Surrogate-model predictions

* rutile SnO2, I at a site normally held by O and a single H interstitial on neighbouring sites: ML-predicted HSE06 (remark: shallow levels aren't counted) ε(+4/+2) referenced to the valence band edge 0.09 eV
* crystalline InGaZnO4, with Ga and Zn ordered in rows, P_Zn-W_Ga pair: ML-estimated HSE06 (remark: shallow levels aren't counted) position of the +6/+5 level above the VBM 1.5 eV